Estimates for ideal, clean interfaces

a hexagonal TiB2(10-12)/tetragonal Ba2CaWO6(110) junction was studied in ML-estimated r2SCAN+rVV10 (remark: this method failed a lab check: work of separation), where its work of separation equals 2.42 J/m².

Within ML-estimated r2SCAN+rVV10, a body-centered tetragonal In(110)/tetragonal Mo5Ge3(100) junction is found to have a work of separation of 1.78 J/m².

Pm-3m Sr3SnO(110) on Pnma ScAlO3(001) was studied in ML-estimated r2SCAN+rVV10 (remark: this method failed a lab check: work of separation), where its work of separation equals 0.96 J/m².

a C15 ScNi2(100)/cubic V3Sb(100) junction was studied in ML-estimated r2SCAN+rVV10, where its work of separation equals 4.39 J/m².

a tetragonal Hf3Ge2(110)/hexagonal La(0001) junction was studied in ML-estimated r2SCAN+rVV10, where its work of separation equals 3.07 J/m².

a fcc Pt(111)/cubic V3Ge(110) junction was studied in ML-estimated r2SCAN+rVV10, where its work of separation equals 6 J/m².

Within ML-estimated r2SCAN+rVV10, a bcc Mo(110)/antiperovskite Sr3BiN(110) junction (remark: this method failed a lab check: work of separation) is found to have a work of separation of 1.03 J/m².

P4/mmm SrNb4O6(001) on I-42m Cu2CdSiTe4(001) was studied in ML-estimated r2SCAN+rVV10 (remark: this method failed a lab check: work of separation), where its work of separation equals 1.06 J/m².

an orthorhombic SrSn(010)/orthorhombic ScAlN2(010) [wurtzite (10-10)] junction was studied in ML-estimated r2SCAN+rVV10 (remark: this method failed a lab check: work of separation), where its work of separation equals 1.59 J/m².

Within ML-estimated r2SCAN+rVV10, a cubic Ta3Al2C(100)/tetragonal Mo5Ge3(100) junction is found to have a work of separation of 3.37 J/m².

Within ML-estimated r2SCAN+rVV10, a tetragonal LiOH(001)/SiO2(001) (I-42d) junction is found to have a work of separation of 2.11 J/m².

Within ML-estimated r2SCAN+rVV10, a tetragonal LaOCl(001)/rhombohedral InSe(0001) junction is found to have a work of separation of 0.19 J/m².

P6/mmm HfB2(11-20) on Pm-3m BaSnO3(100) was studied in ML-estimated r2SCAN+rVV10 (remark: this method failed a lab check: work of separation), where its work of separation equals 2.78 J/m².

Within ML-estimated r2SCAN+rVV10, Au(111) on NaTaO3(001) (orthorhombic perovskite structure) (remark: this method failed a lab check: a work of adhesion's change between two substrates) is found to have a work of separation of 0.56 J/m².

a fcc Ag(110)/tetragonal Ti2N(210) junction was studied in ML-estimated r2SCAN+rVV10, where its work of separation equals 2.47 J/m².

an orthorhombic Cu3Ge(100)/monoclinic HfTe3(001) junction was studied in ML-estimated r2SCAN+rVV10, where its work of separation equals 0.82 J/m².

Im-3m Cs(110) on Fm-3m TiC(100) was studied in ML-estimated r2SCAN+rVV10, where its work of separation equals 0.62 J/m².

Within ML-estimated r2SCAN+rVV10, Fm-3m ThSe(100) on I-4 Zr3Te(100) is found to have a work of separation of 1.76 J/m².

Within ML-estimated r2SCAN+rVV10, a hexagonal Zr5Si3(10-10)/orthorhombic BaTiO3(010) junction (remark: this method failed a lab check: work of separation) is found to have a work of separation of 2.38 J/m².

Within ML-estimated r2SCAN+rVV10, a hexagonal TlInS2(0001)/rhombohedral MgAl2Se4(0001) junction is found to have a work of separation of 0.17 J/m².

Fm-3m DyH2(111) on Pm-3m VTc(111) was studied in ML-estimated r2SCAN+rVV10, where its work of separation equals 2.72 J/m².

Within ML-estimated r2SCAN+rVV10, a monoclinic Cu2SiSe3(010)/orthorhombic BaSiN2(010) junction is found to have a work of separation of 0.57 J/m².

Within ML-estimated r2SCAN+rVV10, a hexagonal Co(0001)/orthorhombic CoB(210) junction is found to have a work of separation of 4.27 J/m².

Within ML-estimated r2SCAN+rVV10, a cubic Fe3O4(100)/zinc-blende ZnTe(110) junction (remark: this method failed a lab check: work of separation) is found to have a work of separation of 0.57 J/m².